Estimates, from a fitted model

# ML-estimated Debye temperature [kelvin]; ML-estimated formation enthalpy [eV/atom]; ML-estimated bulk modulus [gigapascals]; ML-estimated mean atomic volume [Å³ per atom]
B2 C1 Co2 Lu1 423 -0.49 210 10.46
Ca2 Ga1 O5 Pr1 476 -3.17 130 13.41
Mo<sub>0.5</sub>Re<sub>4.5</sub>Si<sub>3</sub> 361 -0.29 280 13.78
Se6 Si2 Sn3 181 -0.45 27 26.6
Ru1 Sn1 301 -0.19 140 18.12
Pr1 Sn6 V6 388 -0.28 120 18.92
LaSr<sub>0.28</sub>Ba<sub>0.72</sub>NiO<sub>4</sub> 361 -2.69 120 13.76
Ca6 Cr16 P7 407 -0.60 90 15.70
NaN<sub>0.9</sub>O<sub>0.1</sub> 372 -0.29 32 14.97
Nb5Sn2Be 328 -0.27 160 17.50
PbSrYb 160 -0.66 34 34.8
Ru<sub>0.92</sub>Ga<sub>0.08</sub>Br<sub>3</sub> 143 -0.53 16 27.4
Bi2 Pd1 Sc1 166 -0.63 80 23.0
Be13 Sc1 1104 -0.19 110 9.08
Ag<sub>0.84</sub>Sc<sub>0.16</sub> 249 -0.15 100 17.61
Li<sub>0.2</sub>Na<sub>0.8</sub>Bi 130 -0.39 26 28.3
Y<sub>0.01</sub>Mg<sub>2.99</sub>Bi<sub>1.06</sub>Sb<sub>0.94</sub> 194 -0.42 43 26.7
Cr3 N3 Rb2 309 -0.50 64 16.35
Bi1 Gd1 In1 165 -0.70 52 28.4
Fe9 Si4 Y1 506 -0.36 160 12.78
CrPd3C 290 -0.09 190 12.76
Ba3 Dy1 Li7 Sn4 241 -0.57 32 26.0
Re<sub>2</sub>Cu<sub>0.9</sub>Ni<sub>0.1</sub> 367 0.07 280 13.91
Mn1 Nb1 Pd1 Ta1 269 -0.20 200 15.57